formula  functional  remark  interfacial cleavage energy [J/m²]
LaAlO₃(112̄0)/Fe(110) interface  ML-r2SCAN+rVV10  this method failed a lab check  1.74
LaScO₃(100)/Cr(110) interface  ML-r2SCAN+rVV10  this method failed a lab check  2.07
Al-terminated AlB₂(0001)/Sc(0001) interface  ML-r2SCAN+rVV10  this method failed a lab check  4.01
TaSi₂(0001)/RuAl(110) interface  ML-r2SCAN+rVV10  this method failed a lab check  4.71
Al(111) on PtSi(210) (MnP structure)  ML-r2SCAN+rVV10  this method failed a lab check  2.12
YSi(111)/Ru(0001) interface  ML-r2SCAN+rVV10  this method failed a lab check  3.61
W-terminated WC(0001)/Zn(0001) interface  ML-r2SCAN+rVV10  this method failed a lab check  3.11
HfSi₂(101)/Ru(0001) interface  ML-r2SCAN+rVV10  this method failed a lab check  4.41
Pt₂Si(101)/Pb(111) interface  ML-r2SCAN+rVV10  this method failed a lab check  1.72
Si-terminated La₂SiO₅(010)/Cr(110) interface  ML-r2SCAN+rVV10  this method failed a lab check  1.39
TiAl(101) on C(111) (diamond structure)  ML-r2SCAN+rVV10  this method failed a lab check  2.14
Ag(001) on LiAlO2(100) (γ-LiAlO2 structure)  ML-r2SCAN+rVV10  this method failed a lab check  0.50
Bi₂O₃(1̄01)/Pd(111) interface  ML-r2SCAN+rVV10  this method failed a lab check  1.14
Li-terminated LiAlO₂(101)/CoAl(110) interface  ML-r2SCAN+rVV10  this method failed a lab check  0.74
ZnO(112̄0)/CuAu(101) interface  ML-r2SCAN+rVV10  this method failed a lab check  1.24
Ta₃N₅(110)/Rh(001) interface  ML-r2SCAN+rVV10  this method failed a lab check  2.57
CaMoO₄(001)/K(110) interface  ML-r2SCAN+rVV10  this method failed a lab check  0.58
YTaO₄(1̄11)/Ir(001) interface  ML-r2SCAN+rVV10  this method failed a lab check  1.44
Sr-terminated SrHfO₃(101)/NiAl(110) interface  ML-r2SCAN+rVV10  this method failed a lab check  1.33
tetragonal zirconia-structured ZrO₂(101)/CuAu(101) interface  ML-r2SCAN+rVV10  this method failed a lab check  0.83
SrF₂(111)/Rh(111) interface  ML-r2SCAN+rVV10  this method failed a lab check  0.58
BaO-terminated BaTiO₃(001)/Tl(0001) interface  ML-r2SCAN+rVV10  this method failed a lab check  0.43
Sc-terminated ScB₂(112̄1)/In(101) interface  ML-r2SCAN+rVV10  this method failed a lab check  1.74
Rh(001) on RuSi(110) (caesium chloride structure)  ML-r2SCAN+rVV10  this method failed a lab check  4.90